InMg2LiF8 (space group P2/c) by ML-r²SCAN, quasi-harmonic to first order → mean linear thermal expansion coefficient at room temperature from r2SCAN 17.5 ppm/K
Au3Pd6CuSc (space group R3m) by ML-DFT-r2SCAN → enthalpy of formation -0.36 eV per atom
MnNCl2 (space group Imm2) by ML-DFT-HSE06 → predicted electronic band gap 2.59 eV
Nb3Ga2 on ZnS(001) by ML-r²SCAN with HSE06 band edges (remark: this method failed a lab check) → electron Schottky barrier 1.17 eV
Rb6Re6SiTe2S14 (space group C2/m) by ML-r²SCAN+rVV10 → hole eff. mass 2.81 m_e
V2SiS4 (space group Pnma), interchange of one Si atom and one V atom, charge: 0 by ML-r²SCAN+U → formation energy of a pair of neighbouring anti-site defects 3.14 eV
Bi2ZnCs6Te (space group Pnnm), temperature: 300 by ML-r²SCAN+rVV10 → isotopically pure average lattice thermal conductivity at room temperature (r2SCAN, BTE) 0.294 W/mK
NaBaMgGeN3 (space group C2/m), (20-1) surface by ML-DFT-r2SCAN → IP 2.51 eV